Sr2Lu2O5 (P2_1/m, No. 11) by ML-DFT-r2SCAN → electron polaron stabilization energy 138 meV
SrCrThN4 (P2_1/m, No. 11) by ML-DFT-r2SCAN → electron polaron stabilization energy 142 meV